Q: What does ML-DFT (r2SCAN) give for NdLaPd2Ge4 in Amm2?
A: The bulk modulus is 99 GPa.

Task: estimate the ML-DFT (r2SCAN) result for Ho4WRh5 in P4/mmm.
Answer: bulk modulus 141 GPa

Task: estimate the ML-DFT (r2SCAN) result for GaTh2SeS2 in Immm.
Answer: bulk modulus 91 GPa

Task: estimate the ML-DFT (r2SCAN) result for BaSr4Al5Sn in P-6m2.
Answer: bulk modulus 37.2 GPa

Task: estimate the ML-r²SCAN+D4 result for TaNO in P4/nmm.
Answer: bulk modulus 278 GPa

Task: estimate the ML-DFT (r2SCAN) result for Sr2Ti4ZnSi3 in Cmcm.
Answer: bulk modulus 69 GPa

Task: estimate the ML-r²SCAN+rVV10 result for Cu3Nb2N3S in Amm2.
Answer: bulk modulus 187 GPa

Q: What does ML-DFT (r2SCAN) give for Rb2PO3F (dirubidium monofluorophosphate) in Pnma?
A: The bulk modulus is 27.5 GPa.

Task: estimate the ML-r²SCAN+rVV10 result for Ba6Ag3Hg3Se8 in P422.
Answer: bulk modulus 42.1 GPa

Task: estimate the ML-DFT (r2SCAN) result for Tl2CaSn2Te4 in R-3m.
Answer: bulk modulus 33.5 GPa

Q: What does ML-DFT (r2SCAN) give for Sr2LaInGe2O9 in P3m1?
A: The bulk modulus is 164 GPa.

Task: estimate the ML-r²SCAN+rVV10 result for ordered CaZn0.6Cd0.4Se2 in Immm.
Answer: bulk modulus 58 GPa